# Properties predicted by machine learning (not simulated directly)

Y on top of H-terminated diamond(100) by ML-DFT-r2SCAN => interface energy 1.00 J/m²
CdHf(PO₄)₂ (C2/m, no. 12), cadmium interstitial, growth conditions most conducive to defect formation by ML-r2SCAN with HSE06 band edges (remark: further charges may be stable) => formation energy with Fermi level in mid gap 0.51 eV
KSrZrTaN₄ (001) surface (P4/nmm, no. 129) by ML-DFT-r2SCAN => ionization energy 2.53 eV
Al72PO72N23 (P3m1) by ML-DFT-r2SCAN => electron effective mass 0.51 electron masses